Estimates, from a fitted model

For each compound: ML-estimated band gap [electron-volts]; ML-estimated Debye temperature [K]; ML-estimated bulk modulus B [GPa]; ML-estimated highest Γ-point phonon frequency [cm⁻¹]; ML-estimated total thermal conductivity [W/(m K)]
HRhO2 | 2.1 514 180 1685 12
LiI(PS3)2 | 2.3 194 17 639 1.5
Na4Y6Se11 | 2.8 243 40 206 2.3
Li2SrSn0.95Ge0.05S4 | 3.1 292 39 422 2.0
KGaCuS3 | 1.8 259 35 409 1.7
Li0.5Ge0.01Sn0.99Pb1.75S4 | 1.6 202 38 384 0.64
KCaP | 1.7 299 31 261 2.8
Ca2SiTe2Se2 | 1.8 209 37 440 1.0